Estimated by a model fitted to DFT

We ran ML-estimated r²SCAN+rVV10 on BaAgSb (10-10) (P6₃/mmc)/BiCuS₂ (001) (Pnma) and found that its work of separation is 0.8 J/m².

When Cu₂CdSnS₄ (001) (I-42m)/AlAs (100) (F-43m) is calculated with ML-estimated r²SCAN+rVV10, the work of separation is 1.1 J/m².

When P63/mmc PdTe(10-10) on Fm-3m LaSe(100) is calculated with ML-estimated r²SCAN+rVV10, the work of separation is 1.5 J/m².

We ran ML-estimated r²SCAN+rVV10 on YNi₂ (100) (Fd-3m)/HfO₂ (001) (P4₂/nmc) (remark: this method failed a lab check: work of separation) and found that its work of separation is 2.3 J/m².

We ran ML-estimated r²SCAN+rVV10 on Pd₂Ge (10-10) (P-62m)/BaNb₇O₉ (001) (P4/mmm) and found that its work of separation is 1.4 J/m².

We ran ML-estimated r²SCAN+rVV10 on BiAlO₃ (11-20) (R3c)/NdAlO₃ (10-14) (R-3c) and found that its work of separation is 3.4 J/m².

When the Pb (001)/rock salt-structured HfN (110) interface is calculated with ML-estimated r²SCAN+rVV10 (remark: this method has passed no lab check, and failed one on pairs that react), the work of separation is 1.9 J/m².

We ran ML-estimated r²SCAN+rVV10 on Ti₈Se₃ (001) (C2/m)/Ca₂SnO₄ (111) (Pbam) (remark: this method failed a lab check: work of separation) and found that its work of separation is 2.5 J/m².